amorphous Ge49As8Sb25Se18
functional: ML-r²SCAN with HSE06's shift
remark: a learned potential made the glass; this method failed a lab check
estimated Tauc optical gap: 0.31 eV

Ta₀.₆₉Ti₀.₃₁O₂.₃₄ glass
functional: ML-r²SCAN with HSE06's shift
remark: a learned potential made the glass; this method failed a lab check
estimated Tauc optical gap: 4.35 eV

Te₀.₃₉Ge₀.₃₂Zn₀.₂₄S₀.₀₅ glass
functional: ML-r²SCAN with HSE06's shift
remark: a learned potential made the glass; this method failed a lab check
estimated Tauc optical gap: 0.71 eV

amorphous B73Si27 oxynitride with 11% N
functional: ML-r²SCAN with HSE06's shift
remark: a learned potential made the glass; this method failed a lab check
estimated Tauc optical gap: 6.06 eV

Se₀.₅₅P₀.₃₂Nb₀.₁₃ glass
functional: ML-r²SCAN with HSE06's shift
remark: a learned potential made the glass; this method failed a lab check
estimated Tauc optical gap: 1.40 eV

amorphous Al50Ta31Nb19 oxide
functional: ML-r²SCAN with HSE06's shift
remark: a learned potential made the glass; this method failed a lab check
estimated Tauc optical gap: 4.51 eV

W₀.₇₇Mg₀.₂₃Ox glass
functional: ML-r²SCAN with HSE06's shift
remark: a learned potential made the glass; this method failed a lab check
estimated Tauc optical gap: 4.21 eV

Ta₀.₅₆Hf₀.₂₃Bi₀.₂₁O₂.₁₇ glass
functional: ML-r²SCAN with HSE06's shift
remark: a learned potential made the glass; this method failed a lab check
estimated Tauc optical gap: 4.38 eV

aluminum lanthanum barium oxynitride glass (Al₀.₇₁La₀.₁₅Ba₀.₁₄O₁.₀₄N₀.₂₆)
functional: ML-r²SCAN with HSE06's shift
remark: a learned potential made the glass; this method failed a lab check
estimated Tauc optical gap: 4.48 eV

aluminum silicon yttrium oxynitride glass (Al₀.₈Si₀.₁₂Y₀.₀₈O₀.₇₉₆N₀.₅₀₉)
functional: ML-r²SCAN with HSE06's shift
remark: a learned potential made the glass; this method failed a lab check
estimated Tauc optical gap: 4.63 eV

aluminum hafnium silicon oxynitride glass (Al₀.₆₈Hf₀.₂₁Si₀.₁₁O₀.₆₆₄N₀.₆₆₄)
functional: ML-r²SCAN with HSE06's shift
remark: a learned potential made the glass; this method failed a lab check
estimated Tauc optical gap: 4.12 eV

Te₀.₄Ge₀.₃₆Se₀.₂₄ glass
functional: ML-r²SCAN with HSE06's shift
remark: a learned potential made the glass; this method failed a lab check
estimated Tauc optical gap: 0.68 eV